Estimates, from a fitted model

For each compound: ML-estimated bulk modulus B [GPa]; ML-estimated atomic volume [Å³]; ML-estimated Young modulus [GPa]; ML-estimated formation enthalpy [eV per atom]
Li2.6Na0.4P, 32 15.8 72 -0.74
Zn0.9216Co0.0384Cs0.03Fe0.01CO3, 120 9.9 124 -1.69
Nb0.4Mo0.6, 230 16.4 246 -0.12
NaBrO2, 25 16.3 32.4 -0.76
CaMoO6Te, 59 14.1 75 -2.12
Hf4Rh2O, 190 16.6 131 -1.34
cubic Zr2.86N3.7O0.3 (space group I-43d), 220 11.1 305 -1.89
cubic AlB6 (space group Pm-3m), 160 8.6 248 0.05
orthorhombic NaLiN2O4 (space group Fdd2), 24 12.3 32.6 -0.97
YMn4As12, 90 18.4 139 -0.37
Zr3NbFe8, 160 14.4 193 -0.22
Y2In5, 63 25 74 -0.54
Al0.75Ga0.25PO4, 36 13.0 69 -2.86
La2Ni2O5, 140 12.3 151 -2.60
LuNi0.9Co0.1Sb, 110 20 151 -0.89
Ga3Re7, 270 14.6 294 -0.08